A fitted model's guesses for possibly hypothetical materials:

At the ML-RPBE level, an YNiGa5(001) slab (P4/mmm, no. 123) shows an adsorption energy of N by RPBE of 0.1 eV. At the ML-r²SCAN level, Pr2SnO5 (C2/c, no. 15) shows a mean electron mass of 0.5 electron masses. According to an ML model of a dielectric-dependent hybrid+SOC, β-(AlxGa1−x)2O3 (x = 0.75)/β-AlInxGa1−xO3 (x = 0.25) grown on β-AlIn0.5Ga0.5O3(−201) (remark: this method failed a lab check) has a hole barrier from the first layer into the second of -0.3 eV. According to ML-GW (G₀W₀@r²SCAN), Sr3(AsO4)2 (R-3m, no. 166) has a predicted band gap of 7.3 eV. According to ML-r²SCAN, a neutral O vacancy in Fe2TaO6 (P42/mnm) (O-rich) has a defect formation energy of 0.9 eV. At the ML-r²SCAN level, CaAu2Zn3 (P6/mmm, no. 191) shows a predicted band gap of 0.0 eV. According to ML-r²SCAN+rVV10, the interface between Nb(110) and TiSi(001) (remark: this method failed a lab check) has a work of separation of 3.8 J/m². According to ML-r²SCAN, the (100) surface of Cs4MgIn4Bi2As3P (P-1) (from the bulk band edges) has an ionization potential of 3.0 eV. According to ML-HSE, an In2GaP3(100) slab (I-4m2, no. 119) (from the bulk band edges) has an ionization potential of 5.5 eV. At the ML-r²SCAN level, Y22.2Zr14.8Al1.9O51.2N9.8 glass (remark: a learned potential made the glass) shows a static dielectric constant of 21. At the ML-r²SCAN+rVV10 with HSE06 band edges level, R-3c InF3(01-12) on F-43m CdS(111)A shows a valence offset (film less substrate) of -3.9 eV. At the ML-GW (G₀W₀@r²SCAN) level, YTiNbO6 (P-31c) shows a predicted band gap of 5.3 eV. At the ML-r²SCAN+rVV10 level, germanium-silicon-tellurium-selenium glass (7 at.% Ge, 11 at.% Si, 42 at.% Te and 40 at.% Se) (remark: a learned potential made the glass) shows a density of 4.6 g/cm³. At the ML-r²SCAN level, amorphous Si74Sr22Ti4 oxide (remark: a learned potential made the glass) shows a formation energy of -3.0 eV/atom. According to ML-r²SCAN, Sc2Nb3Ni2SbP2 (P3m1, no. 156) has a plasma frequency of 1.5 eV. At the ML-r²SCAN+rVV10 level, the interface between Au(111) and Sc-terminated ScB2(0001) (remark: this method failed a lab check) shows a work of separation of 3.9 J/m². According to ML-r²SCAN, Hf10Ge4Si8SbTe (Pmm2, no. 25) has an energy of formation of -0.7 eV per atom. According to ML-r²SCAN+rVV10, Ho2Po2As7Pt8 (Cmme, no. 67) (remark: 4f levels left out) has a predicted band gap of 0.0 eV. According to ML-r²SCAN, Y4CuNi3P8 (I-43m, no. 217) has a bulk modulus of 116 GPa. At the ML-r²SCAN+rVV10 with HSE06 band edges level, cubic SrS(100) grown on cubic Ge(111) shows a valence offset (film less substrate) of -2.5 eV. According to ML-r²SCAN, BaLaSi6Ir2 (I4mm, no. 107) has an energy of formation of -0.7 eV per atom. According to ML-HSE, Sc3Ta2GaO10 (R3m, no. 160) has an electronic permittivity of 4.4. At the ML-r²SCAN with hybrid band edges level, a-Al0.9Pr0.1O1.5 on top of single-layer MoTe2 (remark: a learned potential made the glass; this method failed a lab check; 4f levels left out) shows an electron barrier of 1.7 eV. According to ML-r²SCAN+rVV10 with HSE06 band edges, the interface between Pt3Sn(111) and rutile-type GeO2(101) has an electron barrier of 0.9 eV. At the ML-HSE level, a Ba3CdTa2O9(301) slab (P-1, no. 2) (from the bulk band edges) shows an ionization potential of 6.9 eV. At the ML-r²SCAN+rVV10 level, orthorhombic Fe3Al2Si4(010) on orthorhombic LaOS(110) (remark: this method failed a lab check) shows a work of separation of 1.9 J/m². According to ML-r²SCAN+rVV10, paired As-on-Sb and Sb-on-As antisites in La2Ni2SbAs4 (P4mm, no. 99) (charge: 0) has an energy to exchange two nearby atoms of 0.2 eV. At the ML-r²SCAN level, LiLaNi (Cmcm, no. 63) shows a bulk modulus of 32 GPa. At the ML-r²SCAN+rVV10 level, Zr-Ta-Hf-Sr-O glass (cation ratio Zr:Ta:Hf:Sr = 50:39:7:4) (remark: a learned potential made the glass) shows a formation energy of -3.4 eV/atom. At the ML-r²SCAN level, paired Mg-on-W and W-on-Mg antisites in WMg2B4 (Immm, no. 71) (charge: 0) shows an energy to exchange two nearby atoms of 1.3 eV. According to ML-r²SCAN+rVV10, HgPaO4 (C2/c, no. 15) has an energy of formation of -2.3 eV per atom. At the ML-r²SCAN+rVV10 level, SrBiGaTiO6 (Pm, no. 6) shows a bulk modulus of 125 GPa.